Output of a DFT surrogate (not simulated directly):

| compound | symmetry | case | theory | remark | result |
|---|---|---|---|---|---|
| K3SrHf2W2O12 | P-4m2 | - | ML-r2SCAN+rVV10, from the Fermi surface | - | mean plasma frequency 2.7 eV |
| tetragonal TiNbPd₂ | P4/mmm | - | ML-r2SCAN | - | plasma frequency 5.5 eV |
| Fr7RbPd16S24 | P-1 | at 300 K | ML-r2SCAN+rVV10 | - | isotopically pure lattice thermal conductivity 1.0 W/(m K) |
| hexagonal Ba₃(BO₃)As | P6₃/mmc | Sm(Ba) center | ML-r2SCAN with HSE06 band edges | further charges may be stable; 4f levels left out | transition level above valence band (+1/0) 2.2 eV |
| monoclinic Al₄V₂Te₉Ir₂Pd | C2/m | - | ML-HSE06 | - | estimated band gap 0.6 eV |
| Al₀.₁₈₇₅Ga₀.₈₁₂₅As₀.₄₃₇₅Sb₀.₅₆₂₅/Cd₀.₃₁₂₅Mg₀.₆₈₇₅S₀.₀₆₂₅Se₀.₉₃₇₅ grown on InP(001) | - | - | ML-HSE06+SOC | this method failed a lab check | hole barrier from the first layer into the second 1.9 eV |
| orthorhombic BiNb₃O₉ | Pnma | - | ML-r2SCAN | - | electronic permittivity by r2SCAN 6.1 |
| tetragonal barium orthostannate | P4/mmm | - | ML-r2SCAN | - | estimated band gap 2.6 eV |
| MgS₀.₅₆₂₅Se₀.₄₃₇₅/In₀.₃₇₅Ga₀.₆₂₅As₀.₆₂₅P₀.₃₇₅ grown on InP(110) | - | - | ML-HSE06+SOC | this method failed a lab check | electron barrier from the first layer into the second -0.9 eV |
| Cr(110) coating on MoB(110) (α-MoB structure) | - | - | ML-r2SCAN+rVV10 | this method failed a lab check | work of separation 4.2 J/m² |
| trigonal Ti₃TeCl₇ | P3m1 | - | ML-r2SCAN+U+rVV10 | - | bulk modulus 21 GPa |
| Mg2ZrTiGe2O10 | P-1 | - | ML-HSE06 | - | estimated band gap 4.9 eV |
| Fe7SrTi8O24 | I-4m2 | (112) surface | ML-r2SCAN | - | surface energy 1.1 J/m2 |
| α-FeSi₂/CdTe(110) interface | - | - | ML-r2SCAN | - | interface energy 1.8 J/m² |
| NbBiSe10 | Im-3 | - | ML-HSE06 | - | estimated band gap 0.8 eV |
| cubic Sc₂OsSi | Fm3̄m | - | ML-r2SCAN | - | phonon-limited resistivity at 300 K 34 μΩ cm |